Machine-learning estimates, not calculations

* wurtzite beryllium monoxide, diffusion of interstitial Zr, net charge +4: estimated r²SCAN migration barrier 2.67 eV